| compound | symmetry | functional | reflectivity (550 nm) [%] |
|---|---|---|---|
| Ba₃RhIn₃Sn₂ | P-62m | ML-r2SCAN | 51.4 |
| Zr₆InAs | Pm-3 | ML-r2SCAN | 57.2 |
| ScMn4AlIn2 | Fmmm | ML-r2SCAN | 51.7 |
| TaIr₄Ge₅ | P4/mmm | ML-r2SCAN | 49.5 |